Surrogate-model predictions for known or invented materials.

We ran ML-r2SCAN+rVV10 on BiAs in P-3m1 and found that its formation energy is 0.0 eV per atom.

We ran ML-HSE06 on cubic H3LaTi2Ta2O12 in Pn-3 and found that its formation energy is -2.7 eV per atom.

When orthorhombic GeSi2As4 in Fddd is calculated with ML-r2SCAN+rVV10, the formation energy is 0.0 eV per atom.

When monoclinic In-Sn-Na compound In4Sn3Na2 in C2/m is calculated with ML-r2SCAN+rVV10, the formation energy is -0.1 eV per atom.

We ran ML-r2SCAN on triclinic cadmium vanadium sulfide (CdV4S8) in P-1 and found that its formation energy is -1.1 eV per atom.

We ran ML-r2SCAN+rVV10 on triclinic C9H9NO3S in P-1 and found that its formation energy is -0.2 eV per atom.

We ran ML-r2SCAN on trigonal Ti3VC2P2 in P3m1 and found that its formation energy is -1.1 eV per atom.

We ran ML-r2SCAN on hexagonal La-Zn compound La7Zn3 in P63mc and found that its formation energy is -0.2 eV per atom.

We ran ML-r2SCAN on Ti4InSnC2 in Amm2 and found that its formation energy is -0.7 eV per atom.

When orthorhombic Ca3Eu2C3P2 in Pnma is calculated with ML-LAK, the formation energy is -0.8 eV per atom.

When monoclinic La-Zn-Fe-Pd compound La7Zn21Fe4Pd8 in P21/m is calculated with ML-r2SCAN, the formation energy is -0.4 eV per atom.

When tetragonal magnesium vanadium germanide (Mg6V4Ge25) in P4/ncc is calculated with ML-r2SCAN, the formation energy is 0.0 eV per atom.

We ran ML-r2SCAN on tetragonal Pd-Al-Au compound Pd2AlAu in P4/mmm and found that its formation energy is -0.6 eV per atom.

We ran ML-r2SCAN on monoclinic TmAsO4 in C2/c and found that its formation energy is -2.6 eV per atom.

When Ti3Nb3C5Se2 in P-3c1 is calculated with ML-r2SCAN+rVV10, the formation energy is -0.9 eV per atom.

We ran ML-r2SCAN on hexagonal Sn6GeO8 in P63mc and found that its formation energy is -1.4 eV per atom.